Zn2Cd6Ga4Rh3 (P4/mmm) / ML-DFT (r2SCAN) / visible light transmission (VLT) through a 10 nm film: 21 %